Machine-learning estimates for known or invented materials (not calculations).

With ML-r²SCAN with HSE06 band edges, we obtain for W on Sb's site in Dy3Ag3Sb4 (I-43d) (remark: further charges may be stable; 4f levels left out) a transition level above valence band (+1/0) of 0.3 eV.
Calculations on Mo(Zr) in ZrSnS3 (No. 62) with ML-DD-RSH-CAM (remark: further charges may be stable) yield a transition level above valence band (+1/0) of 0.3 eV.